Surrogate-model predictions

{"formula": "zinc-blende CdTe", "sg": "F-43m", "case": "K occupying one Cd site adjacent to substitutional Zn on the Cd site", "xc": "ML-HSE06", "remark": "shallow levels aren't counted", "0/-1 ionization level above the VBM [eV]": 0.06}
{"formula": "monoclinic HfO2", "case": "1NN complex of one Be atom in an interstitial position with a single Ba atom replacing Hf", "xc": "ML-HSE06", "remark": "shallow levels aren't counted", "+2/0 charge-state transition energy above the VBM [eV]": 1.07}
{"formula": "wurtzite AlN", "sg": "P63mc", "case": "P at a site normally held by N next to Li at a site normally held by Al", "xc": "surrogate HSE06", "remark": "shallow levels aren't counted", "ε(-1/-2) above the valence band maximum [eV]": 2.86}
{"formula": "InGaZnO4", "sg": "P2/m", "case": "W_Ga substitutional defect with one H atom in an interstitial position as its nearest neighbour, an ordered alloy", "xc": "ML-predicted HSE06", "remark": "shallow levels aren't counted", "ε(+4/+3) above the valence band maximum [eV]": 1.71}
{"formula": "β-Ga2O3", "case": "Cu_Ga substitution paired with the gallium vacancy", "xc": "surrogate HSE06", "remark": "shallow levels aren't counted", "+1/0 charge-state transition energy above the VBM [eV]": 1.59}
{"formula": "β-Si3N4", "case": "complex of Al on the Si sublattice and Al on the Si sublattice at nearest-neighbour separation", "xc": "ML-HSE06", "remark": "shallow levels aren't counted", "thermodynamic charge transition level (+1/0) from the valence band [eV]": 0.02}
{"formula": "silicon", "case": "interstitial Cu next to interstitial Na", "xc": "surrogate HSE06", "remark": "shallow levels aren't counted", "transition level above valence band (+2/+1) [eV]": 0.63}
{"formula": "4H-SiC", "case": "Pd at a site normally held by C adjacent to an empty Si lattice site", "xc": "ML-HSE06", "remark": "shallow levels aren't counted", "transition level above valence band (0/-1) [eV]": 1.78}
{"formula": "zinc-blende BAs", "case": "Zn occupying one B site in the first coordination shell of Mo on the B sublattice", "xc": "ML-HSE06", "remark": "shallow levels aren't counted", "energy of the 0/-1 transition above the valence band top [eV]": 1.5}
{"formula": "HfSiO4", "sg": "I41/amd", "case": "Re replacing a Hf atom next to interstitial N", "xc": "ML-HSE06", "remark": "shallow levels aren't counted", "transition level above valence band (+2/+1) [eV]": 2.18}
{"formula": "rutile SnO2", "case": "nearest-neighbour configuration of one C atom in place of a host O atom and Si at a site normally held by Sn", "xc": "ML-estimated HSE06", "remark": "shallow levels aren't counted", "ε(+6/+4) − E_V [eV]": 1.07}
{"formula": "hexagonal La2O3", "case": "Te at a site normally held by O and a single Re atom replacing La on neighbouring sites", "xc": "estimated HSE06", "remark": "shallow levels aren't counted", "thermodynamic charge transition level (-3/-4) from the valence band [eV]": 5.26}
{"formula": "sapphire (Al2O3)", "case": "Li_Al substitutional defect paired with the Li interstitial at nearest-neighbour distance", "xc": "ML-HSE06", "remark": "shallow levels aren't counted", "thermodynamic charge transition level (0/-1) from the valence band [eV]": 1.04}
{"formula": "wurtzite GaN", "sg": "P63mc", "case": "complex of substitutional Ge on the Ga site and the Co interstitial at nearest-neighbour separation", "xc": "surrogate HSE06", "remark": "shallow levels aren't counted", "(+2/0) level measured from the valence band maximum [eV]": 3.11}
{"formula": "h-BN", "sg": "P63/mmc", "case": "Zn_B-O_i complex", "xc": "ML-estimated HSE06", "remark": "shallow levels aren't counted", "transition level above valence band (-1/-3) [eV]": 4.15}
{"formula": "Hf0.5Zr0.5O2 in hafnia's polar orthorhombic form, with Hf and Zr in alternate (001) planes", "case": "nearest-neighbour pair of Fe occupying one Hf site and the Se-on-O substitution", "xc": "surrogate HSE06", "remark": "shallow levels aren't counted", "transition level above valence band (-1/-2) [eV]": 3.27}
{"formula": "α-quartz SiO2", "case": "B_Si-Te_O complex", "xc": "ML-predicted HSE06", "remark": "shallow levels aren't counted", "location of ε(+3/+1) above the valence band edge [eV]": 0.59}
{"formula": "monoclinic ZrO2", "case": "single Sb atom replacing Zr as a nearest neighbour of the V_Zr defect", "xc": "ML-HSE06", "remark": "shallow levels aren't counted", "ε(0/-3) above the valence band maximum [eV]": 1.81}
{"formula": "antiferrodistortive SrTiO3", "case": "vacancy left by a missing Ti atom next to a single N atom replacing O", "xc": "ML-HSE06", "remark": "shallow levels aren't counted", "thermodynamic +5/+3 level above the valence band [eV]": 0.85}
{"formula": "bixbyite In2O3", "case": "O vacancy beside S at an O site", "xc": "ML-HSE06", "remark": "shallow levels aren't counted", "+8/+4 charge-state transition energy above the VBM [eV]": 0.23}
{"formula": "2H-MoS2", "sg": "P63/mmc", "case": "Ge_Mo-Fe_i complex", "xc": "ML-predicted HSE06", "remark": "shallow levels aren't counted", "location of ε(0/-1) above the valence band edge [eV]": 1.2}
{"formula": "C", "sg": "Fd-3m", "case": "zinc on the carbon site paired with a vacant carbon site", "xc": "surrogate HSE06", "remark": "shallow levels aren't counted", "transition level above valence band (+1/0) [eV]": 0.38}
{"formula": "fluorite CaF2", "case": "Be at a site normally held by Ca adjacent to the Cu interstitial", "xc": "ML-estimated HSE06", "remark": "shallow levels aren't counted", "transition level for -1/-3 relative to the VBM [eV]": 9.33}
{"formula": "bixbyite Sc2O3", "case": "first-neighbour pair formed by a single Te atom replacing O and the Y-on-Sc substitution", "xc": "surrogate HSE06", "remark": "shallow levels aren't counted", "transition level above valence band (0/-2) [eV]": 5.36}
{"formula": "Cu2O", "sg": "Pn-3m", "case": "nearest-neighbour configuration of a vacant O site and substitutional Te on the O site", "xc": "ML-predicted HSE06", "remark": "shallow levels aren't counted", "location of ε(+1/0) above the valence band edge [eV]": 0.36}
{"formula": "zinc-blende GaAs", "sg": "F-43m", "case": "I on the As site beside As at a Ga site", "xc": "ML-predicted HSE06", "remark": "shallow levels aren't counted", "thermodynamic charge transition level (+2/0) from the valence band [eV]": 1.15}